Neural-network predictions for possibly hypothetical materials.

an ML model of a learned potential run on amorphous Al40Si39Ta21 oxide finished: density = 3.56 g/cm³
ML-r2SCAN+U run on Cr₂GeO₅ (Cmcm) finished: predicted band gap = 2.47 eV
ML-DFT-r2SCAN run on Zr3Ga3B2Pt5 (Pmmn) finished: phonon-limited resistivity at 300 K = 80 μΩ cm
ML-DFT-r2SCAN run on ordered Ba₀.₂₅Ca₁.₇₅Cl₃F (P2₁) finished: bulk modulus = 39.3 GPa
ML-DFT-r2SCAN run on Zr₃PtAu₂Al₃ (P-62m) finished: bulk modulus = 152 GPa
ML-DFT-HSE06 run on In₂O₃ (Pbcn), Zr_In center (remark: further charges may be stable) finished: transition level above valence band (+1/0) = 2.49 eV
ML-DFT-r2SCAN run on amorphous Al₂O₃ covered by CaAg (remark: a learned potential made the glass; this method failed a lab check) finished: effective work function = 3.32 eV
ML-r2SCAN with HSE06 band edges run on TaC/6H-SiC(0001) metal-semiconductor junction (remark: this method failed a lab check) finished: electron barrier = 0.05 eV